Calculated results with some random noise added

[approximate HSE06] monoclinic HfO₂, complex of a tin substitutional on hafnium and a niobium substitutional on hafnium: binding energy (positive if they attract) (Fermi level at the conduction band's bottom) = -0.68 eV